## rhenium manganese silicide Re2MnSi2 in #127
ML-DFT-r2SCAN results
lowest unscreened intraband plasma energy over electric-field directions: 2.37 eV

## zirconium tungsten carbide Zr2W2C3 in #12
ML-DFT-r2SCAN results
lowest unscreened intraband plasma energy over electric-field directions: 3.70 eV

## intermetallic Sr6PdAg5 in #65
ML-DFT-r2SCAN results
lowest unscreened intraband plasma energy over electric-field directions: 5.04 eV

## intermetallic PtNiIn2 in #123
ML-DFT-r2SCAN results
lowest unscreened intraband plasma energy over electric-field directions: 6.74 eV

## yttrium gallium selenide Y4GaSe2 in #63
ML-r2SCAN+rVV10 results
lowest unscreened intraband plasma energy over electric-field directions: 1.71 eV

## NiRu4P3 in F-43m
ML-DFT-r2SCAN results
lowest unscreened intraband plasma energy over electric-field directions: 4.98 eV

## Gd2AgSi3 in Imm2
ML-DFT-r2SCAN results
lowest unscreened intraband plasma energy over electric-field directions: 2.78 eV

## intermetallic Fe2Ni3Ir7Pt5 in #5
ML-DFT-r2SCAN results
lowest unscreened intraband plasma energy over electric-field directions: 2.73 eV